Properties predicted by machine learning

When a (10-10)-oriented Sc3Sr3PSi2O14 surface (#150) is calculated with ML-r²SCAN, the ionization potential is 6.06 eV.